Calculated results with some random noise added

formula, symmetry, system, functional, remark, result
ZrO2, P21/c, "interstitial Ni diffusion, monoclinic, charge +2", approximate r2SCAN, "At the highest saddle the closed shell isn't the lowest electronic state; If the spin changes on the way, to 2 unpaired electrons, the barrier in r2SCAN could be as low as 3.06 eV; If the spin changes on the way, to 2 unpaired electrons, the barrier in HSE06 could be as low as 2.79 eV", migration enthalpy (within the (1 0 0) plane) 3.48 eV
HfZrO4, Pc, "Ti atom occupying a Hf site, an ordered alloy", approximate HSE06, -, +1/0 ionization level above the VBM 0.8 eV
monoclinic HfO2, P21/c, La on Hf's site next to Sr on Hf's site, approximate HSE06, the host may rearrange around La_Hf–Sr_Hf(0); the host may rearrange around Sr_Hf(0), binding energy of the pair in charge state 0 0.64 eV
hexagonal La2O3, -, hydrogen atom at an interstitial site beside a hydrogen atom at an interstitial site, approximate HSE06, -, stabilization energy of the pair in H_i(-1) + H_i(+1) → H_i–H_i(0) 0.6 eV
zinc-blende ZnS, -, "interstitial Ta carrying total charge +2, unpaired electrons: 3", approximate r2SCAN, "If the spin changes on the way, to 1 unpaired electrons, the barrier in r2SCAN could be as low as 1.21 eV; If the spin changes on the way, to 1 unpaired electrons, the barrier in HSE06 could be as low as 1.48 eV", migration barrier (in all three dimensions) 1.53 eV
α-Al2O3, -, Zn on the Al sublattice with a single H interstitial as its nearest neighbour, approximate HSE06, -, E_B (neutral) 5.98 eV
bcc Ta, -, interstitially diffusing C, approximate r2SCAN, -, migration enthalpy (in all three dimensions) 1.65 eV
wurtzite GaN, -, single Cd atom replacing Ga paired with one F atom in an interstitial position at nearest-neighbour distance, approximate HSE06, Cd_Ga–F_i(+1) can rearrange into a lower defect; Cd_Ga–F_i can rearrange into a lower defect; F_i can rearrange into a lower defect, "energy lowering upon pairing, Cd_Ga(0) + F_i(+1) → Cd_Ga–F_i(+1) 0.3 eV"